Approximate values: calculated results with some random noise added.

When a defect pair of calcium on the zirconium site and nitrogen on the oxygen site in monoclinic ZrO2 is treated with approximate PBE0, the trap level E_t − E_v (+2/+1) is about 2.4 eV.
Within the approximate PBE0 approximation, the trap level E_t − E_v (-3/-4) for a defect pair of a silicon-on-nitrogen antisite and a nitrogen monovacancy in beta-Si3N4 (remark: Si_N–v_N(-4) may not be converged; at or just beyond a band edge in HSE06) takes the value 5.69 eV.
Based on approximate HSE06, the trap level E_t − E_v (+1/-1) for a defect pair of a silicon-on-hafnium antisite and an interstitial hydrogen atom in hafnon (HfSiO4) is estimated at 3.8 eV.
Density functional theory with approximate HSE06 puts the trap level E_t − E_v (+2/+1) for a defect pair of chlorine on the oxygen site and an oxygen monovacancy in baddeleyite (ZrO2) at 4.04 eV.
Note that the approximate HSE06 trap level E_t − E_v (+1/0) for a defect pair of tungsten on the indium site and an oxygen interstitial in InGaZnO4 (P2/m, no. 10, long-range-ordered alloy) (remark: the host may rearrange around W_In–O_i(0)) is 2.52 eV.
This section concerns a defect pair of titanium on the hafnium site and an interstitial hydrogen atom in o-HfO2 (Pca21, no. 29), whose trap level E_t − E_v (+1/0) in approximate HSE06 is 3.85 eV.
Modelling a defect pair of carbon on the oxygen site and zirconium on the aluminum site in α-Al2O3 with approximate PBE0, one finds that the trap level E_t − E_v (0/-1) is 4.71 eV.
If approximate HSE06 is used for a defect pair of aluminum on the tin site and gallium on the tin site in rutile SnO2 (P42/mnm, no. 136) (remark: the host may rearrange around Al_Sn–Ga_Sn(+1); a lower state of Al_Sn–Ga_Sn(+1) may be missing), the resulting trap level E_t − E_v (+1/-1) is about 1.18 eV.
Approximate HSE06 | a vacancy of Ga next to interstitial F in wurtzite GaN (P63mc) (remark: v_Ga–F_i can rearrange into a lower defect) | trap level E_t − E_v (-1/-2) | about 2.00 eV
Density functional theory with approximate PBE0 puts the trap level E_t − E_v (+2/+1) for a defect pair of beryllium on the gallium site and lithium on the gallium site in β-Ga2O3 (C2/m, no. 12) (remark: the host may rearrange around Be_Ga–Li_Ga(+2); the host may rearrange around Be_Ga–Li_Ga(+1)) at 0.62 eV.
The entry for a defect pair of oxygen on the nitrogen site and silicon on the aluminum site in AlN (remark: at or just beyond a band edge in HSE06) records the approximate r2SCAN trap level E_t − E_v (-1/-2) as 5.6 eV.
This section concerns N on O's site next to Y on Hf's site in HfO2 (Pca21), whose trap level E_t − E_v (+2/+1) in approximate HSE06 is about 2.1 eV.
Entry for a defect pair of an interstitial fluorine atom and an interstitial fluorine atom in Si: approximate r2SCAN trap level E_t − E_v (+2/0) = about -0.39 eV.
Modelling a defect pair of zirconium on the yttrium site and an interstitial hydrogen atom in bixbyite Y2O3 with approximate HSE06, one finds that the trap level E_t − E_v (-1/-2) is about 5.55 eV.
According to approximate HSE06, the trap level E_t − E_v (+6/+4) for a defect pair of carbon on the oxygen site and tin on the hafnium site in baddeleyite-type HfO2 (remark: the host may rearrange around C_O–Sn_Hf(+6); C_O–Sn_Hf(+6) may not be converged) equals 1.2 eV.
According to approximate r2SCAN, the trap level E_t − E_v (+1/0) for calcium on the aluminum site in AlN equals -0.2 eV.
